Estimates from a network trained on simulations for materials that may not exist.

With ML-HSE06 with spin–orbit coupling, we obtain for the GaAs/In₀.₁₈₇₅Al₀.₆₂₅Ga₀.₁₈₇₅P heterojunction, coherently strained to (001)-oriented GaAs an estimated second layer's gap of 1.99 eV.
Calculations on MgPt3P2 [P4/mmm] with ML-r2SCAN meta-GGA yield a lowest plasma frequency of 3.28 eV.
Calculations on La6Ni6P16S [Cm] with ML-r2SCAN meta-GGA yield an isochoric specific heat at 298 K of 0.375 J/(g K).
Calculations on CuGa2Se3O [P1] with ML-r2SCAN meta-GGA yield a spin polarisation of current of -43 %.
Calculations on Mg5Co2Pt [Pbam] with ML-r2SCAN meta-GGA yield a resistivity times mean free path along best axis of 23.1 ×10⁻¹⁶ Ω m².
Calculations on Cr1 S1 Zr1 [Pmmn] with ML-r2SCAN meta-GGA yield an interband ε2 (2 eV) of 21.2.
With ML-r2SCAN meta-GGA, we obtain for C2 Ra1 S4 [F222] (at a temperature of 300 K) a tunnelling percent of conductivity of 12.7.
With ML-r2SCAN meta-GGA, we obtain for EuYGa6(LaO3)8 [C2] a magnetisation of 0.136 T.
With ML-r2SCAN meta-GGA, we obtain for Ag5 Mg1 Se4 [Immm] a reflectance (450 nm) of 28.0 %.
Calculations on Ir29 P2 Si14 Y5 [P2₁3] with ML-r2SCAN meta-GGA yield a colour CIELAB (L*) of 76.6.
With ML-r2SCAN meta-GGA, we obtain for Hg1 P2 [C2/c] (at a temperature of 300 K) a frequency below which heat is carried (50%) of 31.8 cm-1.
Calculations on B4 Lu3 O12 Pr1 [C2/c] with ML-r2SCAN meta-GGA yield a widest phonon gap of 210 cm-1.